Provenance: each value below was estimated by a machine-learned model emulating the named method, and none was calculated or measured. Some random noise has been added.

This section concerns a pair made of a Bi substitutional and a Mo substitutional in α-Ge, whose E_b for neutral defects (positive means attraction) in ML-predicted HSE is about 0.95 eV.
ML-predicted HSE | the (V_Ge + O_Ge) complex in zincblende Si0.5Ge0.5 (compositionally ordered alloy) | E_b for neutral pair from neutral constituents (positive = bound) | about 2.0 eV
Question: For a monovacancy with two Sn substituted in its first shell in diamond-cubic Ge after capturing an interstitial ruthenium atom (remark: all defects neutral), what is the incremental interstitial binding energy in ML-predicted HSE? Answer: about 3.08 eV.
With the ML-predicted HSE functional, the binding energy (positive if they attract) (between neutral defects) for substitutional Ba paired with the Al interstitial in Si-I works out to 3.00 eV.
Within ML-predicted HSE, the binding energy (positive if they attract) (between neutral defects) for Zr on Si's site next to interstitial Sc in diamond cubic Si (Fd-3m) comes to about 1.2 eV.
In the case of Ga on Ge's site next to Zr on Ge's site in diamond-cubic Ge (Fd-3m), the Eb (neutral defects, positive means attraction) from ML-predicted HSE is about 0.2 eV.
When a complex of one vacancy and two Zn and two N on adjoining lattice sites in Ge (remark: all defects neutral) is treated with ML-predicted HSE, the total vacancy-dopant binding energy is 4.7 eV.
Next is a substitutional Co dopant adjacent to an interstitial Ni atom (Co_Ge–Ni_i) in α-Ge, where ML-predicted HSE puts the pair binding energy (> 0 is attractive) for neutral pair from neutral constituents at about 1.30 eV.
Within ML-predicted HSE, the binding energy of the complex (neutral pair from neutral constituents, positive means attraction) for Ti_Si-Mg_Si in diamond cubic Si comes to 1.68 eV.
The ML-predicted HSE value of the pairing energy (energy cost of separating the pair) for neutral pair from neutral constituents for interstitial Ni next to interstitial W (Niᵢ–Wᵢ) in diamond cubic elemental silicon (Fd3̄m) is 1.2 eV.
Modelling a complex of one vacancy and two P and two C on adjoining lattice sites in diamond cubic Si (Fd-3m) with ML-predicted HSE, one finds that the total binding energy (energy released on assembling the neutral cluster from isolated neutral defects) is about 4.57 eV.
The ML-predicted HSE prediction for the binding energy (positive if they attract) (between neutral defects) of Ba on Ge's site next to interstitial Zr in diamond-cubic Ge (Fd-3m) is about 2.3 eV.
We consider the V_Ge–O_Si complex in zinc-blende Si0.5Ge0.5 (ordered alloy structure), for which the ML-predicted HSE pair binding energy (neutral defects, positive if bound) is 1.61 eV.
Question: For a vacancy with one Ga and three C on neighbouring lattice sites in diamond cubic Si (remark: all defects neutral), what is the cumulative binding energy in ML-predicted HSE? Answer: 2.76 eV.
The value we adopt for the ML-predicted HSE capture energy (drop in energy on adding one neutral interstitial to the neutral cluster) of an extra oxygen atom between lattice sites bound to a vacancy whose nearest neighbours include four Sb in diamond-cubic Ge (Fd-3m) is 0.66 eV.
For a sodium–gallium defect pair (Na_Si–Ga_Si) in zinc blende SiGe (F-43m, cubic, chemically ordered alloy), ML-predicted HSE gives the binding energy Eb (isolated defects minus complex) for neutral pair from neutral constituents as 0.5 eV.
Within the ML-predicted HSE approximation, the binding energy (positive if they attract) (between neutral defects) for the complex formed by the S interstitial and substitutional Ni in Si takes the value 1.5 eV.
